crystal; space group; system; method; remark; result
a-Sb17Se6Te77; -; -; ML-r2SCAN+rVV10; a learned potential made the glass; elastic modulus (E) 20.1 GPa
BeZn2Si3Sb6; Pna21; (120) surface; ML-r²SCAN; -; ionisation energy 4.77 eV
Fe3N2; I4/mmm, no. 139; -; ML-r²SCAN; -; αV/3 at 300 K 9.8 ppm/K
a-As30Ge19S36Se15; -; -; ML-r2SCAN+rVV10; a learned potential made the glass; gravimetric density 3.61 g cm⁻³
Al3Pd on amorphous ZrO2; -; -; ML-r²SCAN; "a learned potential made the glass; this method failed a lab check"; effective metal work function 3.62 eV
MgAg2GeS4; I-4, no. 82; Al_Mg center; ML-DD-RSH-CAM; further charges may be stable; (+1/0) CTL above the VBM 2.95 eV
interface between In(101) and KBr(110) (rock salt structure); -; -; ML-r2SCAN+rVV10 with HSE06 band edges; -; n-type Schottky barrier 2.18 eV
Ni2IO6; Pnnm, no. 58; -; ML-r2SCAN+U; -; elastic shear modulus 68 GPa
CdCaO2; Pnma, no. 62; (101) facet; ML-r2SCAN+rVV10; -; ionisation energy 4.41 eV
Y3CdN; Pm-3m; (110) surface; ML-r²SCAN; -; WF 2.52 eV
cubic LuPd(100) contact on rhombohedral AgInO2(01-12); -; -; ML-r2SCAN+rVV10 with HSE06 band edges; this method failed a lab check; n-type Schottky barrier -0.34 eV
Hf2MgLi2N4; P3m1, no. 156; (11-20) facet; ML-r²SCAN; -; ionisation energy 3.96 eV
Li2NaSF; P63/mmc, no. 194; -; ML-r2SCAN and r2SCAN+rVV10; -; static dielectric constant 7.8
Sc25FeO39; R3; -; ML-r2SCAN+U; -; estimated band-gap energy 3.09 eV
Al2Ti3SiGe3; R3m, no. 160; -; ML-r²SCAN; -; ωp 2.94 eV
Ca2NF; Fd-3m, no. 227; C_N center; ML-HSE; further charges may be stable; (+1/0) CTL above the VBM 1.10 eV
GaInPt2; Pmmn, no. 59; (001) facet; ML-RPBE; -; CH3 adsorption energy using the revised PBE functional of Hammer, Hansen and Nørskov 0.92 eV
InBiO3; C2/c, no. 15; V_O migration, ion charge: -2, path: the easiest; ML-r2SCAN on a learned potential's paths; -; diffusion barrier 0.53 eV
C3F4ON2S; P-1; -; ML-HSE; -; estimated band-gap energy 4.32 eV
Zn5Si3; I4/mcm, no. 140; -; ML-r²SCAN; without LO-TO splitting; top zone-centre optical mode 379 cm⁻¹
AgOs2O4(OH) bilayer; -; -; ML-r2SCAN+rVV10; this method failed a lab check; separation energy per unit area 0.624 J/m^2
a-Si0.41Ta0.32Mg0.27O1.89; -; -; an ML model of a learned potential; -; specific mass 4.39 g cm⁻³
ZnLa2; Pnnm, no. 58; -; ML-r²SCAN; -; ωp 2.57 eV
GeNiAl2As4O13; P21, no. 4; -; ML-HSE; without LO-TO splitting; top zone-centre optical mode 995 cm⁻¹
Cr2ZrO8; C2/m; -; an ML model of an optimally tuned hybrid; -; estimated band-gap energy 3.98 eV
LiAuO; Fddd; -; ML-r²SCAN; -; electronic contribution to the dielectric constant from r2SCAN 6.50
tetragonal NbAs(101)/hexagonal Pt2Si3(0001) stack; -; -; ML-r2SCAN+rVV10; this method failed a lab check; work of separation per unit area 2.57 J/m^2
Al2Sr2O5; P-4m2, no. 115; -; ML-r²SCAN; -; me* 0.48 m_0
PtTe/single-layer SnO contact; -; -; ML-r2SCAN+rVV10 with HSE06 band edges; this method failed a lab check; n-type Schottky barrier 2.38 eV
InCeLi2O4; I-42m, no. 121; -; ML-r2SCAN+U; -; effective mass of a hole (m*h) 24.2 m_0
TaMnB; P2/m; -; ML-r²SCAN; -; estimated band-gap energy 0.00 eV
MgCdSr2O2Te2; P3m1, no. 156; -; ML-r²SCAN; -; me* 0.244 m_0